Compound, Symmetry, Case, Method, Remark, Result
orthorhombic K2TiO3, No. 63, "substitutional Ga on the Ti site, growth conditions giving the lowest defect formation energy", ML-r2SCAN with HSE06 band edges, further charges may be stable, formation energy with Fermi level in mid gap 0.48 eV
monoclinic RbVP2S7, No. 5, "interstitial vanadium, growth conditions giving the lowest defect formation energy", ML-r2SCAN+rVV10 with HSE06 band edges, further charges may be stable, formation energy with Fermi level in mid gap 1.79 eV
InAs/In0.5Al0.5As on GaSb(001), -, -, ML-HSE06+SOC, this method failed a lab check, hole barrier from the first layer into the second 0.10 eV
Ca5AuGa2, Pmmm, -, ML-r2SCAN meta-GGA, -, phonon-limited resistivity at 300 K 79 μΩ cm
Cs5Li3Zr5Ag2Se15, P21, -, ML-r2SCAN meta-GGA, -, hole mass 1.25 m_e
Co6Sn5Ge5Au4, Cm, (11-4) surface, ML-r2SCAN meta-GGA, -, work function 4.56 eV
tetragonal LiMnRhO4, No. 91, -, ML-r2SCAN meta-GGA, -, mean lattice thermal conductivity with one isotope of each element at 300 K by the Boltzmann equation in r2SCAN 25.3 W/(m K)
amorphous Se38Y36Al23Sr3 oxide, -, -, ML-r2SCAN meta-GGA, a learned potential made the glass, formation energy -2.69 eV/atom
InGaP2 (001)–Be4B interface, -, -, ML-r2SCAN with HSE06 band edges, this method failed a lab check, electron barrier 0.60 eV
cubic Ca3IrN, No. 221, (110) face, ML-r2SCAN meta-GGA, -, surface energy 0.84 J/m²
orthorhombic ZnCdAs2O7, No. 51, -, ML-r2SCAN+U, -, hole mass 2.79 m_e
CaZr22SiN24, Pmmn, -, ML-r2SCAN meta-GGA, -, predicted band gap 0.00 eV
CsMgAuSe2, P21, -, ML-r2SCAN+rVV10, -, predicted band gap 2.71 eV
tetragonal La2Ta2O7Br2, No. 84, -, ML-HSE06 hybrid DFT, -, predicted band gap 3.72 eV
tetragonal Na2CdSiSe4, No. 121, -, ML-r2SCAN+rVV10, without LO-TO splitting, highest zone-center phonon 416 cm⁻¹
Pd (100) contact to ML α-In2Se3 (tetrahedral In down), -, -, ML-r2SCAN+rVV10, -, unrelaxed work of separation 1.85 J/m²
a-Al23.5Zr14.2Si2.8O39.9N19.6, -, -, ML-r2SCAN+rVV10, a learned potential made the glass, formation energy -2.67 eV/atom
VIr7, P-6m2, -, ML-r2SCAN meta-GGA, -, plasma frequency 5.72 eV
triclinic Na2LiTl3O3, No. 2, -, ML-HSE06 hybrid DFT, -, electronic permittivity 5.77
orthorhombic MgIn5Co2Sn, No. 63, -, ML-r2SCAN meta-GGA, -, plasma frequency 3.08 eV
monoclinic Zn3(AsO4)2, No. 14, substitutional Nb on the As site, ML-DD-RSH-CAM, further charges may be stable, transition level above valence band (+1/0) 2.72 eV
tetragonal ordered ZnGa0.5Al4.5, No. 123, -, ML-r2SCAN meta-GGA, -, shear modulus 34.6 GPa
tetragonal FeNi (100) deposited on orthorhombic CsCuO (110), -, -, ML-r2SCAN+rVV10 with HSE06 band edges, this method failed a lab check, electron barrier 1.41 eV
a-Zr-Zn-Nb-Te-O (cation ratio Zr:Zn:Nb:Te = 63:20:12:5), -, -, ML-r2SCAN+rVV10, a learned potential made the glass, density 5.46 g/cm³